ML-r2SCAN predicts that AsPSe glass (atomic ratio As:P:Se = 11:20:69) (remark: a learned potential made the glass) has a dielectric constant κ (static) of 10.6.